Properties predicted by machine learning for materials that may not exist.

ML-r2SCAN+U run on monoclinic Co4HfRaBaGeO12 (010) surface (Pm, no. 6), from the bulk band edges finished: valence band maximum below the vacuum level = 5.82 eV
ML-r2SCAN with HSE06 band edges run on NaCuZrS3 (Cmcm), Al on Zr's site (remark: further charges may be stable) finished: E(-1/0) - E_VBM = 0.07 eV
ML-HSE06 run on hexagonal indium(III) arsenide (P63mc, no. 186), H interstitial (H_{i}) (remark: further charges may be stable) finished: E(0/+1) - E_VBM = 0.48 eV
ML-r2SCAN+rVV10 run on tetragonal FePt(001)/orthorhombic Cu2SnTe3(010) interface (remark: this method failed a lab check) finished: work of interfacial separation = 2.08 J/m2
ML-r2SCAN run on monoclinic BiLa15O16Se8 (40-3) surface (Cm, no. 8) finished: E_surf = 0.72 J/m2
ML-HSE06 run on RbAsSe2 (Immm) finished: estimated bandgap energy = 1.68 eV
ML-r2SCAN+rVV10 with HSE06 band edges run on rhombohedral SrNiF6(11-20)/cubic BaS(100) heterostructure finished: valence band lineup (SrNiF6 measured from BaS) = -2.92 eV
an ML model of a learned potential run on amorphous Ge25Sb11Se50S14 finished: density = 4.10 g cm⁻³
ML-r2SCAN+rVV10 run on Co(0001)/ReO3(110) (rhenium trioxide type) (remark: this method failed a lab check) finished: work of separation (WoS) = 1.41 J/m2
ML-DD-RSH-CAM run on orthorhombic Sn2ZnO5 (Cmcm, no. 63), H interstitial (H_{i}) (remark: further charges may be stable) finished: E(0/+1) - E_VBM = 4.26 eV
ML-r2SCAN run on rhombohedral HgAg3Pd4 (R-3m, no. 166) finished: formation energy from the elements = -0.12 eV atom⁻¹
ML-r2SCAN+rVV10 run on melt-quenched amorphous hafnium barium zirconium oxynitride (Hf0.43Ba0.39Zr0.18O0.691N0.613) (remark: a learned potential made the glass) finished: density = 6.88 g cm⁻³
an ML model of a dielectric-dependent hybrid with spin–orbit coupling run on BiAlxSc1−xO3 (x = 0.75)/SrHfO3 heterojunction grown on LaAlO3(001) (remark: this method failed a lab check) finished: valence band lineup (BiAl0.75Sc0.25O3 measured from SrHfO3) = 1.25 eV
ML-HSE06 run on tetragonal DyNaO2 (110) surface (I41/amd, no. 141), from the bulk band edges (remark: 4f levels left out) finished: valence band maximum below the vacuum level = 5.49 eV
ML-HSE06 run on rhombohedral aluminum trifluoride (R-3c, no. 167) finished: clamped-ion dielectric permittivity ε(∞) = 1.91
ML-r2SCAN+rVV10 with HSE06 band edges run on P-6m2 WN(10-10) on R-3c LaAlO3(10-11), fit 3 (remark: this method failed a lab check) finished: n-type Schottky barrier = 1.25 eV